| Compound | Space group | Case | Method | Remark | Result |
|---|---|---|---|---|---|
| B7S3N5 | R3m | - | ML-DFT (r2SCAN) | - | electronic contribution to the dielectric constant from r2SCAN 4.75 |
| SrV2O6 (0 1 0) surface | Pbcn | - | ML-DFT (r2SCAN) | - | IP 7.49 eV |
| amorphous Si74Pt10Al10Zr6 oxide | - | - | ML-r2SCAN with HSE06's shift | a learned potential made the glass; this method failed a lab check | estimated optical band gap (Tauc) 5.28 eV |
| Zr4C2As | Cmcm | (001) surface | ML-DFT (r2SCAN) | - | γ_surf 1.84 J m⁻² |
| La2Ag4ZnGa3 | P-4m2 | - | ML-DFT (r2SCAN) | - | estimated energy band gap 0.00 eV |
| Fe6ScGa2Ir3O18 (0001) surface | P-31m | - | an ML model of the study of adsorption in HSE06 (starting from r2SCAN's structures) | - | OH adsorption energy (HSE06) 0.36 eV |
| Ca4GdIn3Ga6Co2 | C2 | - | ML-DFT (r2SCAN) | - | shear modulus G 37.8 GPa |
| Zn4Ga6O12S (1 0 0) surface | I-43m | from the bulk band edges | ML-DFT (r2SCAN) | - | IP 7.55 eV |
| Sr3MnTe4 | Cmmm | Na on Sr's site | an ML model of the study of a defect (r2SCAN, against HSE06's band edges, with one trapped carrier's self-interaction removed) | further charges may be stable | ΔHf of the defect at EF = E_VBM + Eg/2 in its most favorable growth limit -0.33 eV |
| Ba8Ca3Al6O18 | Ima2 | - | ML-r2SCAN+rVV10 | - | static εr 15.2 |
| Pt4Cu3 (0001) surface | R3 | - | ML-r2SCAN+rVV10 | - | work function φ 5.60 eV |
| Cs2Te3 | Cmc21 | Br on Te's site, in the growth that favours it most | ML-r2SCAN+rVV10 with HSE06 band edges | further charges may be stable | formation energy for EF in the middle of the band gap 0.48 eV |
| P21/c La2Si2O7 (001)/Fm-3m PbTe (111) heterojunction | - | - | ML-r2SCAN+rVV10 with HSE06 band edges | - | VBO (La2Si2O7 relative to PbTe) -3.39 eV |
| C11H11BrO2S | P-1 | - | ML-r2SCAN+rVV10 | - | effective mass of electrons 5.8 m_0 |
| Tl4Fe6SnBi | R-3m | - | ML-DFT (r2SCAN) | - | estimated energy band gap 0.00 eV |
| InAs/In0.1875Al0.4375Ga0.375Sb heterojunction, coherently strained to (110)-oriented MgSe0.5625Te0.4375 | - | - | ML-HSE06 with spin–orbit coupling | this method failed a lab check | VBO (InAs relative to In0.1875Al0.4375Ga0.375Sb) -0.49 eV |